Estimated by a model fitted to DFT

Calculations on diffusion of interstitial tungsten in Si (charge state 0) with ML-DFT-r2SCAN yield a migration barrier of 1.91 eV. Calculations on a silicon dopant on a zirconium site paired with a carbon dopant on a zirconium site (Si_{Zr}–C_{Zr}) in monoclinic ZrO2 with ML-estimated DFT-HSE06 (remark: shallow levels aren't counted) yield a transition level above valence band (+3/+2) of 0.44 eV.